Surrogate-model predictions

At the surrogate r2SCAN+rVV10 level, Hf(0001) on SiO2(100) (rutile structure) (remark: this method failed a lab check: a work of adhesion's change between two substrates) shows an interface separation energy of 1.4 J m-2.
According to surrogate r2SCAN+rVV10, Ce(111) on AlN(11−20) (wurtzite structure) (remark: this method failed its lab check) has an interface separation energy of 2.3 J m-2.
According to surrogate r2SCAN+rVV10, body-centered cubic W(110) deposited on tetragonal Ba2SnO4(001) (remark: this method failed a lab check: work of separation) has a work of separation per unit area of 1 J m-2.
According to surrogate r2SCAN+rVV10, cubic CsF(100) deposited on tetragonal XeF2(101) has a work of separation per unit area of 0.3 J m-2.
At the surrogate r2SCAN+rVV10 level, P4/mbm Hf3Si2(110) on P63/mmc MnSb(10-10) shows a work of separation per unit area of 2.9 J m-2.
According to surrogate r2SCAN+rVV10, rhombohedral CaUO4(01-12) deposited on B1 LiH(100) has a work of separation per unit area of 0.7 J m-2.
At the surrogate r2SCAN+rVV10 level, layered hexagonal MgMoN2(0001) deposited on orthorhombic Ca2SnO4(010) shows a work of separation per unit area of 2.5 J m-2.
At the surrogate r2SCAN+rVV10 level, cubic HfN(100) deposited on cubic InP(110) (remark: this method failed a lab check: work of separation) shows a work of separation per unit area of 1.4 J m-2.
At the surrogate r2SCAN+rVV10 level, cubic Ca(110) deposited on cubic KZnF3(110) (remark: this method failed a lab check: work of separation) shows a work of separation per unit area of 2 J m-2.
At the surrogate r2SCAN+rVV10 level, cubic Pd3Sn(110) deposited on antiferroelectric PbZrO3(001) (remark: this method failed a lab check: work of separation) shows a work of separation per unit area of 1.5 J m-2.
According to surrogate r2SCAN+rVV10, rhombohedral Ni3Se2(10-11) deposited on 3C-Ag(100) has a work of separation per unit area of 1.3 J m-2.
At the surrogate r2SCAN+rVV10 level, Pm-3m ZrRu(110) on Fm-3m Ni(100) shows a work of separation per unit area of 4.5 J m-2.